None of the values below was calculated or measured; each is a machine-learned estimate of what the named method would yield. Some random noise has been added.

The predicted dopant segregation energy (positive if the dopant prefers the semiconductor interior to every interface site) for Fe on Ge(110) with a single Cu interstitial at the interface (remark: an idealized interface), using ML-r2SCAN, is -1.8 eV.
The ML-r2SCAN prediction for the segregation energy (dopant energy at the best interface site minus that inside the semiconductor) of a single Cu interstitial at the Si(110) face beneath a layer of HfOs (remark: an idealized interface) is -1.8 eV.
For an interstitial Pd atom at the interface that Si(001) forms with amorphous Al0.6Nd0.4O1.5 (remark: an idealized interface; a learned potential made the glass), the segregation energy per atom (most stable interface position minus a position inside the semiconductor) expected from ML-r2SCAN is -0.63 eV.
We report the ML-r2SCAN energy of segregation (dopant at the optimal interface site minus dopant in the semiconductor) for an interface between Ni2Si and SiGe(110) containing substitutional Sb (remark: an idealized interface) as -0.6 eV.
